crystal  space group  system  method  remark  result
Nb3MoRu  C2/m  (31-1) surface  ML-r2SCAN  -  work function 4.39 eV
orthorhombic Al2SiO5  Pnma, no. 62  Ti_{Al} center  ML-r2SCAN with HSE06 band edges  further charges may be stable  transition level above valence band (+1/0) 4.09 eV
monoclinic Hg3ZnAs2Br2(010) surface  Pc, no. 7  -  ML-r2SCAN  -  surface energy 0.15 J/m²
orthorhombic Sr3Ge5  Cmcm, no. 63  Ge vacancy (V_{Ge}) diffusion, path: the easiest  ML-r2SCAN on a learned potential's paths  -  migration barrier 1.25 eV
rhombohedral AlB9N(0001) surface  R-3m, no. 166  from the bulk band edges  ML-HSE06  -  ionization energy 5.57 eV
trigonal SrCaNi2Ge4  P-3m1, no. 164  -  ML-r2SCAN  -  formation energy -0.52 eV per atom
hexagonal ScO3N3  P63/mmc, no. 194  -  ML-HSE06  without LO-TO splitting  highest zone-center phonon 2104 cm⁻¹
Ni2CrSe4  Imma  (110) surface  ML-r2SCAN  -  work function 5.42 eV
trigonal MgZn7Ni2PdO12  P-3m1, no. 164  -  ML-r2SCAN+U  -  bulk modulus 183 GPa
Hf2Ni on AlGaSb2(110)  -  -  ML-r2SCAN with HSE06 band edges  this method failed a lab check  electron barrier 0.34 eV
R-3m CdCN2(11-20) with an I-43d Sc4C3(110) overlayer  -  -  ML-r2SCAN+rVV10 with HSE06 band edges  -  valence offset (film less substrate) 2.34 eV
orthorhombic Mo2PdSe2S3  C2221, no. 20  (S_Se + Se_S) defect complex, charge: 0  ML-r2SCAN+rVV10  -  energy to exchange two nearby atoms -0.05 eV
amorphous Ga–Al–B–O–N (32 at.% Ga, 5.5 at.% Al, 4.6 at.% B, 47.5 at.% O and 10.4 at.% N)  -  -  ML-r2SCAN+rVV10  a learned potential made the glass  formation energy -1.91 eV/atom
monoclinic Al4GeO8  P21, no. 4  -  ML-HSE06  -  predicted band gap 5.40 eV
orthorhombic Y3Ni6Si5  Immm, no. 71  neutral V_{Ni} center, in the nickel-rich limit  ML-r2SCAN  -  formation energy 1.34 eV
monoclinic C7H6N2S3  P21/c, no. 14  -  ML-HSE06  -  predicted band gap 2.65 eV